# Learned estimates of DFT results for real and hypothetical materials (not simulated directly)

With ML-r2SCAN meta-GGA, we obtain for amorphous SiO2/HfO2 with an oxide layer of 75% Mg and 25% Li (remark: a learned potential made the glass; this method failed a lab check; the HfO2 is largely crystalline) a threshold shift of -0.532 V.
With ML-r2SCAN meta-GGA, we obtain for the amorphous SiO$_{2}$/HfO$_{2}$ interface modified by an oxide layer of 75 at.% Ba and 25 at.% B on a cation basis (remark: a learned potential made the glass; this method failed a lab check; the HfO2 is largely crystalline) a threshold shift of -1.221 V.
Calculations on the amorphous SiO$_{2}$/HfO$_{2}$ interface modified by an oxide layer of 75 at.% Dy and 25 at.% Pm on a cation basis with ML-r2SCAN meta-GGA (remark: a learned potential made the glass; this method failed a lab check; the HfO2 is largely crystalline) yield a threshold shift of -0.430 V.
Calculations on the amorphous SiO$_{2}$/HfO$_{2}$ interface modified by an oxide layer of 75 at.% Ca and 25 at.% B on a cation basis with ML-r2SCAN meta-GGA (remark: a learned potential made the glass; this method failed a lab check; the HfO2 is largely crystalline) yield a threshold shift of -0.719 V.
Calculations on the amorphous SiO$_{2}$/HfO$_{2}$ interface modified by an oxide layer of 75 at.% Ac and 25 at.% Tc on a cation basis with ML-r2SCAN meta-GGA (remark: a learned potential made the glass; this method failed a lab check; the HfO2 is largely crystalline) yield a threshold shift of -0.553 V.
With ML-r2SCAN meta-GGA, we obtain for the amorphous SiO$_{2}$/HfO$_{2}$ interface modified by an oxide layer of 75 at.% Mg and 25 at.% Al on a cation basis (remark: a learned potential made the glass; this method failed a lab check; the HfO2 is largely crystalline) a threshold shift of -0.254 V.
Calculations on the amorphous SiO$_{2}$/HfO$_{2}$ interface modified by an oxide layer of 50 at.% Ce and 50 at.% Sr on a cation basis with ML-r2SCAN meta-GGA (remark: a learned potential made the glass; this method failed a lab check; the HfO2 is largely crystalline) yield a threshold shift of -0.732 V.
With ML-r2SCAN meta-GGA, we obtain for the amorphous SiO$_{2}$/HfO$_{2}$ interface modified by an oxide layer of 50 at.% In and 50 at.% Eu on a cation basis (remark: a learned potential made the glass; this method failed a lab check; the HfO2 is largely crystalline) a threshold shift of -0.296 V.
With ML-r2SCAN meta-GGA, we obtain for the amorphous SiO$_{2}$/HfO$_{2}$ interface modified by an oxide layer of 50 at.% Ga and 50 at.% La on a cation basis (remark: a learned potential made the glass; this method failed a lab check; the HfO2 is largely crystalline) a threshold shift of -0.357 V.
Calculations on the amorphous SiO$_{2}$/HfO$_{2}$ interface modified by an oxide layer of 50 at.% Th and 50 at.% Ti on a cation basis with ML-r2SCAN meta-GGA (remark: a learned potential made the glass; this method failed a lab check; the HfO2 is largely crystalline) yield a threshold shift of -0.218 V.
Calculations on the amorphous SiO$_{2}$/HfO$_{2}$ interface modified by an oxide layer of 50 at.% Tl and 50 at.% Sr on a cation basis with ML-r2SCAN meta-GGA (remark: a learned potential made the glass; this method failed a lab check; the HfO2 is largely crystalline) yield a threshold shift of -1.188 V.
With ML-r2SCAN meta-GGA, we obtain for amorphous SiO2/HfO2 with an oxide layer of 50% Ge and 50% Zr (remark: a learned potential made the glass; this method failed a lab check; the HfO2 is largely crystalline) a threshold shift of -0.083 V.
Calculations on the amorphous SiO$_{2}$/HfO$_{2}$ interface modified by an oxide layer of 75 at.% P and 25 at.% Sc on a cation basis with ML-r2SCAN meta-GGA (remark: a learned potential made the glass; this method failed a lab check; the HfO2 is largely crystalline) yield a threshold shift of -0.395 V.
With ML-r2SCAN meta-GGA, we obtain for the amorphous SiO$_{2}$/HfO$_{2}$ interface modified by an oxide layer of 50 at.% Al and 50 at.% Sn on a cation basis (remark: a learned potential made the glass; this method failed a lab check; the HfO2 is largely crystalline) a threshold shift of 0.047 V.
Calculations on the amorphous SiO$_{2}$/HfO$_{2}$ interface modified by an oxide layer of 50 at.% Ga and 50 at.% P on a cation basis with ML-r2SCAN meta-GGA (remark: a learned potential made the glass; this method failed a lab check; the HfO2 is largely crystalline) yield a threshold shift of -0.156 V.
With ML-r2SCAN meta-GGA, we obtain for the amorphous SiO$_{2}$/HfO$_{2}$ interface modified by an oxide layer of 75 at.% Ti and 25 at.% B on a cation basis (remark: a learned potential made the glass; this method failed a lab check; the HfO2 is largely crystalline) a threshold shift of -0.097 V.
With ML-r2SCAN meta-GGA, we obtain for amorphous SiO2/HfO2 with an oxide layer of 75% Ho and 25% Zr (remark: a learned potential made the glass; this method failed a lab check; the HfO2 is largely crystalline) a threshold shift of -0.278 V.
With ML-r2SCAN meta-GGA, we obtain for the amorphous SiO$_{2}$/HfO$_{2}$ interface modified by an oxide layer of 50 at.% Lu and 50 at.% Sr on a cation basis (remark: a learned potential made the glass; this method failed a lab check; the HfO2 is largely crystalline) a threshold shift of -0.751 V.
With ML-r2SCAN meta-GGA, we obtain for an amorphous SiO$_{2}$/HfO$_{2}$ gate stack with 10.9×10¹⁴ cations/cm² in its 50% Ge–50% Zr oxide dipole layer (remark: a learned potential made the glass; this method failed a lab check; the HfO2 is largely crystalline) a threshold shift of -0.083 V.
Calculations on the amorphous SiO$_{2}$/HfO$_{2}$ interface modified by an oxide layer of 50 at.% Ca and 50 at.% Sm on a cation basis with ML-r2SCAN meta-GGA (remark: a learned potential made the glass; this method failed a lab check; the HfO2 is largely crystalline) yield a threshold shift of -0.722 V.
With ML-r2SCAN meta-GGA, we obtain for amorphous SiO2/HfO2 with an oxide layer of 75% Be and 25% Ce (remark: a learned potential made the glass; this method failed a lab check; the HfO2 is largely crystalline) a threshold shift of -0.150 V.
With ML-r2SCAN meta-GGA, we obtain for amorphous SiO2/HfO2 with an oxide layer of 75% Mo and 25% Ca (remark: a learned potential made the glass; this method failed a lab check; the HfO2 is largely crystalline) a threshold shift of -0.419 V.
With ML-r2SCAN meta-GGA, we obtain for amorphous SiO2/HfO2 with an oxide layer of 50% Cs and 50% Pa (remark: a learned potential made the glass; this method failed a lab check; the HfO2 is largely crystalline) a threshold shift of -0.930 V.
Calculations on amorphous SiO2/HfO2 with an oxide layer of 50% In and 50% V with ML-r2SCAN meta-GGA (remark: a learned potential made the glass; this method failed a lab check; the HfO2 is largely crystalline) yield a threshold shift of -0.144 V.